Values estimated by a neural network for possibly hypothetical materials (not calculations).

We ran ML-r2SCAN+rVV10 on F-43m AlAs(100) on Pa-3 ZnSe2(100) (remark: this method failed a lab check) and found that its work of separation is 1.37 J/m². We ran ML-HSE06 on a learned potential's paths on germanium vacancy diffusion in GeS (space group Pnma, no. 62) (ion charge: 2, path: the easiest) and found that its migration barrier is 0.88 eV. We ran ML-DFT (r2SCAN) on the (001) surface plane of AgAlSe4Zn2 (space group I-42m, no. 121) and found that its ionization energy is 5.76 eV. When Ca6CuPt10Sb6 (space group Cmcm, no. 63) is calculated with ML-DFT (r2SCAN), the plasma frequency is 3.05 eV.